Estimates from a network trained on simulations for real and hypothetical materials (not first-principles results)

1. largely disordered Zr3Rh deposited on a-HfSiO4, interfacial oxygen 2 nm⁻²: ML-r2SCAN (remark: a learned potential made the glass; this method failed a lab check) effective work function 3.90 eV
2. crystalline HfTaN2 deposited on a-HfO2, interfacial oxygen 2 nm⁻²: ML-r2SCAN (remark: a learned potential made the glass; this method failed a lab check) effective work function 4.53 eV
3. CuZn deposited on a-Al2O3: ML-r2SCAN (remark: a learned potential made the glass; this method failed a lab check) effective work function 3.93 eV
4. Mo3Nb deposited on a-HfSiO4: ML-r2SCAN (remark: a learned potential made the glass; this method failed a lab check) effective work function 4.10 eV
5. Nb3Mo deposited on a-Al2O3: ML-r2SCAN (remark: a learned potential made the glass; this method failed a lab check) effective work function 3.89 eV
6. crystalline IrZr deposited on a-HfSiO4: ML-r2SCAN (remark: a learned potential made the glass; this method failed a lab check) effective work function 4.06 eV
7. LaPt deposited on a-HfO2, interfacial oxygen 2 nm⁻²: ML-r2SCAN (remark: a learned potential made the glass; this method failed a lab check) effective work function 3.50 eV
8. crystalline VAlC2 on amorphous Al2O3 with 2 O/nm² between them: ML-r2SCAN (remark: a learned potential made the glass; this method failed a lab check) effective work function 3.67 eV
9. Ru3Cu deposited on a-HfO2, interfacial oxygen 7 nm⁻²: ML-r2SCAN (remark: a learned potential made the glass; this method failed a lab check) effective work function 5.38 eV
10. crystalline Nb3TiN4 deposited on a-Al2O3: ML-r2SCAN (remark: a learned potential made the glass; this method failed a lab check) effective work function 3.77 eV
11. Sr3Ir deposited on a-ZrO2: ML-r2SCAN (remark: a learned potential made the glass; this method failed a lab check) effective work function 3.54 eV
12. crystalline OsPt deposited on a-SiO2: ML-r2SCAN (remark: a learned potential made the glass; this method failed a lab check) effective work function 5.15 eV